Estimates for ideal, clean interfaces

{"formula": "Cmcm ZrSi2(001) on Pnma LaGaO3(001)", "xc": "estimated r²SCAN+rVV10", "remark": "this method failed a lab check: work of separation", "work of separation (WoS) [J/m^2]": 1.45}
{"formula": "I4/mmm Gd2BiO2(101)/P-6m2 WC(10-10)", "xc": "estimated r²SCAN+rVV10", "work of separation (WoS) [J/m^2]": 1.8}